hexagonal Ru(10-10) deposited on cubic GaAs(110) by ML-r2SCAN+rVV10 with HSE06 band edges (remark: this method failed a lab check) → E<sub>F</sub> − E<sub>v</sub> at the interface 0.72 eV
tetragonal Hf<sub>3</sub>Ge(100) deposited on cubic CaS(100) by ML-r2SCAN+rVV10 with HSE06 band edges (remark: this method failed a lab check) → E<sub>F</sub> − E<sub>v</sub> at the interface 2.99 eV
bct In(001) deposited on cubic Li<sub>2</sub>AgSb(110) by ML-r2SCAN+rVV10 with HSE06 band edges (remark: this method failed a lab check) → E<sub>F</sub> − E<sub>v</sub> at the interface -0.26 eV
cubic TiN(100) deposited on monoclinic As<sub>2</sub>S<sub>3</sub>(010) by ML-r2SCAN+rVV10 with HSE06 band edges (remark: this method failed a lab check) → E<sub>F</sub> − E<sub>v</sub> at the interface 1.79 eV
cubic FeRh(110) deposited on GaSe(0001) (P6<sub>3</sub>/mmc) by ML-r2SCAN+rVV10 with HSE06 band edges (remark: this method failed a lab check) → E<sub>F</sub> − E<sub>v</sub> at the interface 1.24 eV
α-Ti<sub>3</sub>SiC<sub>2</sub>(10-12) deposited on rhombohedral Ba<sub>2</sub>PCl(0001) by ML-r2SCAN+rVV10 with HSE06 band edges (remark: this method failed a lab check) → E<sub>F</sub> − E<sub>v</sub> at the interface 0.82 eV
CrB-type TaB(010) deposited on orthorhombic LaOS(111) by ML-r2SCAN+rVV10 with HSE06 band edges (remark: this method failed a lab check) → E<sub>F</sub> − E<sub>v</sub> at the interface 1.29 eV
orthorhombic Ta<sub>5</sub>B<sub>6</sub>(111) deposited on orthorhombic BeSiN<sub>2</sub>(010) by ML-r2SCAN+rVV10 with HSE06 band edges (remark: this method failed a lab check) → E<sub>F</sub> − E<sub>v</sub> at the interface 3.30 eV